Surrogate-model predictions

Within ML-r2SCAN+rVV10, Nb4N5(001) (I4/m)/Sr3GeO(010) (Pnma) (remark: this method failed a lab check: work of separation) is found to have an ideal work of separation of 1.83 J m⁻².
PdSb2(100) (Pa-3)/CoSi(100) (P213) was studied in ML-r2SCAN+rVV10, where its ideal work of separation equals 1.85 J m⁻².
Within ML-r2SCAN+rVV10, Pm-3m PdCu3(110) on P63/mmc AgCoO2(10-10) (remark: this method failed a lab check: work of separation) is found to have an ideal work of separation of 1.68 J m⁻².
Tl(0001) on MgWO4(−111) was studied in ML-r2SCAN+rVV10 (remark: this method failed a lab check: a work of adhesion's change between two substrates), where its ideal work of separation equals 0.4 J m⁻².